Estimated by a model fitted to DFT

HfIr3(100) grown on tetragonal YSi2(103) by ML-r2SCAN+rVV10 => interface separation energy 5.82 J/m²
CaZnF4(101) grown on Pr2O2S(01-11) by ML-r2SCAN+rVV10 => interface separation energy 1.11 J/m²
MoB2(01-12) grown on NbSb2(20-1) by ML-r2SCAN+rVV10 => interface separation energy 2.14 J/m²
K2HgO2(001) grown on WSe2(0001) by ML-r2SCAN+rVV10 => interface separation energy 0.27 J/m²
Mo3Ge(100) grown on SrIn2P2(0001) by ML-r2SCAN+rVV10 (remark: this method failed a lab check: work of separation) => interface separation energy 2.8 J/m²
CoSi(110) grown on In(101) by ML-r2SCAN+rVV10 => interface separation energy 1.55 J/m²
ScAl3C3(0001) grown on BaZnO2(10-10) by ML-r2SCAN+rVV10 => interface separation energy 3.01 J/m²
I4/mmm Gd2BiO2(001) on P6/mmm YGa2(10-11) by ML-r2SCAN+rVV10 => interface separation energy 1.9 J/m²